Estimated by a model fitted to DFT

Pnma BaI2(101) on I4/mmm SrO2(001) / ML-r²SCAN+rVV10 / work of separation 0.34 J m⁻²
monoclinic PbTi3O7(100) deposited on TiO2(101) (I4_1/amd) / ML-r²SCAN+rVV10 / work of separation 0.95 J m⁻²
cubic FeNi3(100) deposited on hexagonal Re(0001) / ML-r²SCAN+rVV10 / work of separation 5.7 J m⁻²
hexagonal ZrTe(10-10) deposited on monoclinic LaTaO4(100) / ML-r²SCAN+rVV10 (remark: this method failed a lab check: work of separation) / work of separation 0.48 J m⁻²
tetragonal AlGaAs2(100) [zincblende (110)] deposited on orthorhombic Sr2SnS4(010) / ML-r²SCAN+rVV10 / work of separation 0.93 J m⁻²
trigonal Si3N4(10-10) deposited on orthorhombic YScO3(100) / ML-r²SCAN+rVV10 / work of separation 3.04 J m⁻²
R-3m SrSn2As2(0001) on I-42d AgInSe2(101) / ML-r²SCAN+rVV10 (remark: this method failed a lab check: work of separation) / work of separation 0.39 J m⁻²
Pnma SrZrO3(001) on Fm-3m Mg2Sn(110) / ML-r²SCAN+rVV10 / work of separation 1.28 J m⁻²
cubic ZrB12(100) deposited on hexagonal Hf5Si3(10-10) / ML-r²SCAN+rVV10 / work of separation 4.5 J m⁻²
tetragonal Ni3P(110) deposited on rhombohedral CuRhO2(01-12) / ML-r²SCAN+rVV10 (remark: this method failed a lab check: work of separation) / work of separation 2.02 J m⁻²
Fm-3m PaN(100) on P4132 Ta3Al2C(110) / ML-r²SCAN+rVV10 / work of separation 2.5 J m⁻²
cubic ScAl3(100) deposited on tetragonal Cu2ZnSnSe4(100) / ML-r²SCAN+rVV10 (remark: this method failed a lab check: work of separation) / work of separation 1.74 J m⁻²
tetragonal Ta2Si(112) deposited on trigonal MgCl2(0001) / ML-r²SCAN+rVV10 (remark: this method failed a lab check: work of separation) / work of separation 0.42 J m⁻²
trigonal HfSe2(0001) deposited on cubic InSb(110) / ML-r²SCAN+rVV10 / work of separation 0.21 J m⁻²
tetragonal Hf5Te4(110) deposited on cubic ThSe(100) / ML-r²SCAN+rVV10 / work of separation 0.85 J m⁻²
orthorhombic TiGe2(010) deposited on hexagonal Sr(0001) / ML-r²SCAN+rVV10 / work of separation 1.74 J m⁻²